# Estimates from a network trained on simulations for possibly hypothetical materials (not first-principles results)

At the ML-r²SCAN level, the Fe/H-terminated diamond(111) metal-semiconductor junction shows an interfacial energy per unit area (γ_int) of 3.35 J/m^2.